Surrogate-model predictions for real and hypothetical materials:

Formula & Symmetry & Method & Root-mean-square Fermi velocity [×10⁵ m/s] \\
\hline
orthorhombic Ta$_{2}$MoTi$_{3}$ & Cmmm & ML-r2SCAN meta-GGA & 3.29 \\
tetragonal Pd$_{12}$Ni$_{12}$TiZrHf$_{6}$ & P4/mmm & ML-r2SCAN meta-GGA & 3.92 \\